To the reader: each result here is what a machine-learned model estimates the named functional would give, not a calculation or measurement. Some random noise has been added.

The ML-HSE06 value of the binding energy E_b (energy cost of separating the pair) for neutral pair from neutral constituents for Sc replacing Al adjacent to interstitial Nb in rhombohedral lanthanum aluminium oxide (R-3c) is 0.89 eV.
The ML-HSE06 result for the complex binding energy (positive if bound) for neutral defects of a Na_{i}-B_{i} pair in germanium (Ge) is 1.6 eV.
Note on N at an interstitial site at the interface that Si(110) forms with HfN (remark: an idealized interface): segregation energy (negative when the best interface site is more stable than a site inside the semiconductor) with ML-r2SCAN is about -1.96 eV.
Q: What is the ML-HSE06 binding energy for neutral defects (positive if bound) for interstitial F next to interstitial Mo in C (Fd-3m)? A: 4.3 eV.
If you need the bulk-to-interface segregation energy for In at a site normally held by Ge located at the Ge(111)/Au boundary (remark: an idealized interface), ML-r2SCAN gives about -0.55 eV.
ML-r2SCAN+rVV10 predicts the work of separation after relaxation for Ni(001) on Ta-terminated ε-TaN-type TaN(0001) with 10.7 Ti atoms per square nanometre where the two meet (remark: this method has passed no lab check, and failed one on pairs that react) to be about 4.60 J m⁻².
With ML-HSE06, the association energy (neutral pair from neutral constituents, positive means attraction) for the $\mathrm{V_{La}}$–$\mathrm{Cu_{i}}$ pair in rhombohedral LaAlO$_{3}$ is 6.6 eV.
